Neural-network predictions.

Crystal; Symmetry; Case; Functional; Formation energy [eV]
CaMgCo2Ge2; P-3m1; neutral Co vacancy, Co-rich; ML-r2SCAN; 0.34
Co4Hf3Si4; Immm; neutral Co-site vacancy (V_Co), Co-rich; ML-r2SCAN; 1.43
As6Ba8Ca5Te4; Ibam; neutral As-site vacancy (V_As), As-rich; ML-r2SCAN; 3.60
CrO3; Pbcm; neutral O-site vacancy (V_O), O-rich; ML-r2SCAN; 1.56
AlCsNi3O5; C2/m; neutral O-site vacancy (V_O), O-rich; ML-r²SCAN+U; 4.81
Ca3MgTe4; R-3m; neutral Te-site vacancy (V_Te), Te-rich; ML-r²SCAN+rVV10; 4.27
Bi2Cs3F14Tl3; P1; neutral F-site vacancy (V_F), F-rich; ML-r2SCAN; 3.60
CrCoBi; Pnma; neutral Cr vacancy, Cr-rich; ML-r2SCAN; 0.20
BaPdTe3Th; Cmcm; neutral Ba-site vacancy (V_Ba), Ba-rich; ML-r²SCAN+rVV10; 4.93
Ca5CrS5; C2/m; neutral S vacancy, S-rich; ML-r²SCAN+rVV10; 4.87
BHO3Sr; P21/c; neutral O-site vacancy (V_O), O-rich; ML-r2SCAN; 4.89
AlCaNO; Cc; neutral Ca-site vacancy (V_Ca), Ca-rich; ML-r2SCAN; 6.42
Na6O6U; R-3m; neutral Na-site vacancy (V_Na), Na-rich; ML-r2SCAN; 3.27
Ga13Ir4O22; R3m; neutral O-site vacancy (V_O), O-rich; ML-r2SCAN; 3.06
Nb4Pd8S15Se5Y4; P42/m; neutral Pd-site vacancy (V_Pd), Pd-rich; ML-r²SCAN+rVV10; 1.00
Bi2O6W; Pca21; neutral Bi-site vacancy (V_Bi), Bi-rich; ML-r2SCAN; 6.43
CuOTeY; P4/nmm; neutral Te-site vacancy (V_Te), Te-rich; ML-r2SCAN; 2.10
CsGaH3; P-62m; neutral Ga-site vacancy (V_Ga), Ga-rich; ML-r2SCAN; 1.59
HSSc; I41md; neutral Sc-site vacancy (V_Sc), Sc-rich; ML-r2SCAN; 7.09
In4GaPb5; P4/m; neutral Pb vacancy, Pb-rich; ML-r2SCAN; 0.36
AuAs2; C2/m; neutral As vacancy, As-rich; ML-r2SCAN; 1.09
EuO8Ta2Tb; P42/m; neutral O-site vacancy (V_O), O-rich; ML-r2SCAN; 3.82
CuLa2NSi; P21/m; neutral N-site vacancy (V_N), N-rich; ML-r2SCAN; 2.91
N4Si3; P31c; neutral Si-site vacancy (V_Si), Si-rich; ML-r2SCAN; 11.58